At the ML-r2SCAN+rVV10 level, amorphous titanium strontium oxynitride (Sr/(Ti+Sr) = 0.32, N/(N+O) = 0.25) (remark: a learned potential made the glass) shows a modulus of elasticity of 98 GPa. According to ML-r2SCAN+rVV10, amorphous C72Sn28 at 2.741 g/cm³ (remark: a learned potential made the glass) has a modulus of elasticity of 196 GPa. At the ML-r2SCAN+rVV10 level, amorphous Si0.63Zr0.2B0.17O1.514N0.267 (remark: a learned potential made the glass) shows a modulus of elasticity of 79 GPa. At the ML-r2SCAN+rVV10 level, amorphous (Y2O3)0.274(MgO)0.395(GeO2)0.331 (remark: a learned potential made the glass) shows a modulus of elasticity of 108 GPa. At the ML-r2SCAN+rVV10 level, amorphous Ge54Si8P9S29 (at.%) (remark: a learned potential made the glass) shows a modulus of elasticity of 55 GPa. According to ML-r2SCAN+rVV10, amorphous (SnO2)0.81(Ga2O3)0.161(In2O3)0.03 (remark: a learned potential made the glass) has a modulus of elasticity of 130 GPa. According to ML-r2SCAN+rVV10, amorphous In18Si42Te40 (at.%) (remark: a learned potential made the glass) has a modulus of elasticity of 35.8 GPa. At the ML-r2SCAN+rVV10 level, amorphous Lu55As28S17 (remark: a learned potential made the glass) shows a modulus of elasticity of 79 GPa. At the ML-r²SCAN level, amorphous Fe48Ti34Zr13Si5 (remark: a learned potential made the glass; the modulus is about 15% above a fully relaxed glass's) shows a modulus of elasticity of 107 GPa. At the ML-r2SCAN+rVV10 level, amorphous C29S25O8H38 (at.%, mass density 2.405 g cm⁻³) (remark: a learned potential made the glass) shows a modulus of elasticity of 98 GPa. According to ML-r2SCAN+rVV10, amorphous W79Hf21 oxide (remark: a learned potential made the glass) has a modulus of elasticity of 43.6 GPa. According to ML-r2SCAN+rVV10, amorphous Si68C23O9 (at.%, mass density 2.050 g cm⁻³) (remark: a learned potential made the glass) has a modulus of elasticity of 95 GPa. According to ML-r²SCAN, Co75Zr11B7P7 glass (at.%) (remark: a learned potential made the glass; the modulus is about 15% above a fully relaxed glass's) has a modulus of elasticity of 150 GPa. According to ML-r2SCAN+rVV10, amorphous Ta61B20O10H9 (at.%, mass density 1.880 g cm⁻³) (remark: a learned potential made the glass) has a modulus of elasticity of 183 GPa. At the ML-r2SCAN+rVV10 level, amorphous Nb25Ge7As34Se34 (at.%) (remark: a learned potential made the glass) shows a modulus of elasticity of 45.4 GPa. At the ML-r2SCAN+rVV10 level, amorphous Al54Si30Zr16 oxide (remark: a learned potential made the glass) shows a modulus of elasticity of 114 GPa. At the ML-r2SCAN+rVV10 level, amorphous Sn52Zn28Ti10Si10 oxide (remark: a learned potential made the glass) shows a modulus of elasticity of 114 GPa. According to ML-r2SCAN+rVV10, amorphous Si0.58Ge0.34B0.08O0.94N0.68 (remark: a learned potential made the glass) has a modulus of elasticity of 112 GPa. According to ML-r2SCAN+rVV10, amorphous (Al2O3)0.418(HfO2)0.507(Y2O3)0.075 (remark: a learned potential made the glass) has a modulus of elasticity of 147 GPa. According to ML-r2SCAN+rVV10, amorphous Sn40P21Se39 (at.%) (remark: a learned potential made the glass) has a modulus of elasticity of 29.2 GPa. At the ML-r2SCAN+rVV10 level, amorphous (Ta2O5)0.318(K2O)0.233(ZnO)0.45 (remark: a learned potential made the glass) shows a modulus of elasticity of 57 GPa. According to ML-r2SCAN+rVV10, amorphous La$_{0.45}$Ba$_{0.41}$Ta$_{0.07}$Te$_{0.07}$O$_{1.4}$ (remark: a learned potential made the glass) has a modulus of elasticity of 53 GPa. At the ML-r2SCAN+rVV10 level, amorphous (HfO2)0.51(TiO2)0.34(MgO)0.15 (remark: a learned potential made the glass) shows a modulus of elasticity of 137 GPa. At the ML-r2SCAN+rVV10 level, amorphous (HfO2)0.726(Ta2O5)0.178(Al2O3)0.096 (remark: a learned potential made the glass) shows a modulus of elasticity of 134 GPa. At the ML-r2SCAN+rVV10 level, amorphous Si77C23 at 2.512 g/cm³ (remark: a learned potential made the glass) shows a modulus of elasticity of 156 GPa. According to ML-r2SCAN+rVV10, amorphous As45Se34Te21 (remark: a learned potential made the glass) has a modulus of elasticity of 17.0 GPa. According to ML-r2SCAN+rVV10, amorphous (Y2O3)0.326(B2O3)0.225(SiO2)0.45 (remark: a learned potential made the glass) has a modulus of elasticity of 85 GPa. At the ML-r2SCAN+rVV10 level, amorphous Ti38Si31Sb31 (at.%) (remark: a learned potential made the glass) shows a modulus of elasticity of 86 GPa. According to ML-r2SCAN+rVV10, amorphous (SiO2)0.42(CaO)0.32(MgO)0.26 (remark: a learned potential made the glass) has a modulus of elasticity of 84 GPa. According to ML-r²SCAN, W42Ni28Ta10B20 glass (at.%) (remark: a learned potential made the glass; the modulus is about 15% above a fully relaxed glass's) has a modulus of elasticity of 224 GPa. At the ML-r2SCAN+rVV10 level, amorphous Mg46Se54 (remark: a learned potential made the glass) shows a modulus of elasticity of 43.9 GPa. According to ML-r2SCAN+rVV10, amorphous (HfO2)0.61(GeO2)0.39 (remark: a learned potential made the glass) has a modulus of elasticity of 112 GPa.